These calculated values have been blurred a little, so none is exact

Crystal & Symmetry & System & Method & Binding energy (positive if they attract) (N_O(+3) + Y_Hf(-1) → N_O–Y_Hf(+2)) [eV] \\
\hline
HfO2 & Pca21 & N on O's site next to Y on Hf's site & approximate HSE06 & 0.95 \\